Values estimated by a neural network:

| Compound | Theory | Remark | Valence band offset of the first layer with respect to the second layer [eV] |
|---|---|---|---|
| Hg0.5625Zn0.4375S0.6875Te0.3125/In0.125Al0.6875Ga0.1875As0.4375Sb0.5625 heterojunction on a (001) InP substrate | ML-HSE06+SOC | this method failed a lab check | -0.53 |